Properties predicted by machine learning for possibly hypothetical materials (not calculations).

When Au2La4N (space group Cmce) is calculated with ML-r2SCAN, the plasma frequency is 2.3 eV. When Sr4LaMg6Ge4Ir4 (space group P4/mmm) is calculated with ML-r2SCAN, the plasma frequency is 2.9 eV. When Rh3La4 (space group I-43d) is calculated with ML-r2SCAN, the plasma frequency is 2.5 eV. When Pt20Ir3FeZr2Hf6 (space group R3m) is calculated with ML-r2SCAN, the Drude plasma frequency calculated with r2SCAN is 2.5 eV. We ran ML-r2SCAN on Sc4GeAu (space group P4/mmm) and found that its plasma frequency is 2.7 eV. When Pt4Pd4Ni2Co (space group P2/m) is calculated with ML-r2SCAN, the plasma frequency is 5.5 eV. When MnCaSr4 (space group P4/mmm) is calculated with ML-r2SCAN, the plasma frequency is 2.5 eV. We ran ML-r2SCAN on Sn2MnSc6 (space group P-62m) and found that its plasma frequency is 2.0 eV.